Within ML-r2SCAN, cubic Ho₃Ti₁₄Ga₄Co₁₁N₇ in Fm3̄m, No. 225 is found to have a cohesion energy calculated with SO coupling of 5.41 eV atom⁻¹.
tetragonal LaPt₂Ge₃ in I4/mmm, No. 139 was studied in ML-r2SCAN, where its smallest eigenvalue of the unscreened plasma frequency tensor equals 2.64 eV.